amorphous Si0.356C0.644:H (10 at.% H, mass density 2.014 g cm⁻³) was studied in ML-r2SCAN+rVV10 (remark: a learned potential made the glass), where its Young's modulus equals 136 GPa.
Within ML-r2SCAN+rVV10, amorphous Al-Ba-O (cation ratio Al:Ba = 74:26) (remark: a learned potential made the glass) is found to have a Young's modulus of 83 GPa.
Within ML-r2SCAN+rVV10, amorphous Si-Sr-Mg-O (cation ratio Si:Sr:Mg = 72:14:14) (remark: a learned potential made the glass) is found to have a Young's modulus of 68 GPa.
Within ML-DFT (r2SCAN), amorphous Ni76Mg19Ti5 (remark: a learned potential made the glass; the modulus is about 15% above a fully relaxed glass's) is found to have a Young's modulus of 107 GPa.
Within ML-DFT (r2SCAN), lanthanum-iron-boron-phosphorus glass (36 at.% La, 26 at.% Fe, 30 at.% B and 8 at.% P) (remark: a learned potential made the glass; the modulus is about 15% above a fully relaxed glass's) is found to have a Young's modulus of 56 GPa.
Within ML-r2SCAN+rVV10, amorphous tungsten-hydrogen (71 at.% W and 29 at.% H, mass density 2.841 g cm⁻³) (remark: a learned potential made the glass) is found to have a Young's modulus of 369 GPa.
amorphous gallium-selenium (31 at.% Ga and 69 at.% Se) was studied in ML-r2SCAN+rVV10 (remark: a learned potential made the glass), where its Young's modulus equals 25.8 GPa.
amorphous Lu50Bi46P4 oxide was studied in ML-r2SCAN+rVV10 (remark: a learned potential made the glass), where its Young's modulus equals 66 GPa.